Machine-learning estimates (not first-principles results):

- LuCoRu [Pnma]: ML-r2SCAN plasma energy 2.85 eV